Task: estimate the ML-r2SCAN meta-GGA result for Sc4BiI3 [No. 65].
Answer: product of electrical resistivity ρ and carrier mean free path λ 24 ×10⁻¹⁶ Ω m²

Q: What does ML-r2SCAN+U+rVV10 and HSE06 give for AsOBr [No. 59]?
A: The vibrational part of the static dielectric constant is 23.